A fitted model's guesses for real and hypothetical materials (not simulated directly):

We ran ML-r2SCAN+rVV10 on the (010) facet of Nb<sub>2</sub>HfS<sub>9</sub> in P-1, #2 and found that its VBM depth below vacuum is 5.15 eV.